{"formula": "Al0.4375Ga0.5625As0.4375P0.5625/AlP heterostructure (substrate: GaAs(001))", "xc": "ML-HSE06 + spin-orbit coupling", "remark": "this method failed a lab check", "conduction-band offset (AlP minus Al0.4375Ga0.5625As0.4375P0.5625) [eV]": -0.44}
{"formula": "CeMgZr3N6", "sg": "P21/m, no. 11", "xc": "ML-r²SCAN", "hole effective mass [m_0]": 1.19}